Approximate values: calculated results with some random noise added.

The approximate HSE data give the change in ΔEv and ΔEc (Si₀.₅Ge₀.₅ − Si) for an interfacial Sn_Ge or Sn_Si defect in the Si₀.₅Ge₀.₅/Si(001) heterostructure (1.69×10¹⁴/cm²) (remark: the alloy is an ordered stand-in) as 0.0 eV.
The conduction band lineup (second layer measured from the first layer) obtained with approximate HSE06 + SOC for a Ge/CdₓMg₁₋ₓS (x = 0.25) heterostructure grown on Ge(110) (remark: this method failed a lab check: barrier for electrons) is about 0.02 eV.
Approximate HSE puts the complex binding energy (positive means attraction) for neutral defects for a pair made of a Cu interstitial and a substitutional Zn atom in Si at about 2.0 eV.
The approximate r²SCAN energy of vacancy formation for migration of the Pd_Ni–v_Ni pair in Ni is 1.2 eV.
The approximate r²SCAN prediction for the energy on the Ga site in the third GaN atomic layer relative to the main interface site of Sn_Al or Sn_Ga at the Al₀.₂₅Ga₀.₇₅N/GaN(0001) interface (2.85×10¹⁴/cm²) is -0.03 eV.
Checked the approximate r²SCAN shift of ΔEv and ΔEc (Ge − Si₀.₂₅Ge₀.₇₅) for Sn in place of Ge or Si at the interface of Ge on Si0.25Ge0.75(001) (1.59×10¹⁴ per cm²) (remark: the alloy is an ordered stand-in) and got -0.01 eV.
[approximate HSE] The (2−/4−) CTL above the VBM for a pair made of Ge at the Y position and F at the O position in bixbyite Y₂O₃ (remark: some electrons of F_O–Ge_Y(-4) may be the host's own; the host may rearrange around F_O–Ge_Y(-4)) is about 5.76 eV.
Approximate r²SCAN interfacial segregation energy (Si bulk reference) for interstitial Na at the Si₀.₅Ge₀.₅/Si(111) interface (1.95×10¹⁴/cm²) (remark: the alloy is an ordered stand-in): about -0.17 eV.
Evaluating the metastable (2−/3−) CTL below the CBM for a pair made of N at the O position and Ge at the Zr position in monoclinic ZrO₂ (P2₁/c, monoclinic) with approximate HSE gives about 1.34 eV.
For S on As's site next to a vacancy of As in zinc-blende GaAs (F-43m) (remark: the host may rearrange around S_As–v_As(0); S_As–v_As can rearrange into a lower defect), we find the approximate HSE metastable (+/0) CTL above the VBM to be about 0.3 eV.
Density functional theory with approximate r²SCAN+rVV10 puts the work of separation for two-layer Sb₂Te₂Se (remark: this method failed a lab check: work of separation) at 0.42 J/m2.
The short answer is that the approximate r²SCAN unrelaxed work of adhesion for the interface between crystalline VWN₂ and amorphous ZrO₂ (remark: a learned potential made the glass) is about 1.88 J/m2.
System: B on C's site next to a vacancy of C in C (Fd-3m); functional: approximate HSE; (0/−) CTL below the CBM: 3.33 eV.
The approximate HSE06 + SOC result for the energy change on segregation from the bulk of As substituting for Si in plane 4 (site 4, 4 Si neighbors) at the a-Ti₀.₅₀Si₀.₅₀/Si interface, sample 14 is about -0.31 eV.
Approximate r²SCAN+rVV10 with HSE06 band edges conduction band lineup (top layer measured from the bottom layer) for monolayer MoTe₂ stacked on monolayer ZrSe₃: 0.7 eV.
Estimated complex binding energy (positive means attraction) for Zr_Sc⁺ + Zr_Sc⁺ -> (Zr_Sc–Zr_Sc)²⁺ for a pair made of Zr at the Sc position and Zr at the Sc position in bixbyite Sc₂O₃ (approximate PBE0): -0.41 eV.
For reference, the approximate HSE complex binding energy (positive means attraction) for neutral defects for a pair made of a H interstitial and Ge at the Ga position in Ga1 N1 is about 1.6 eV.
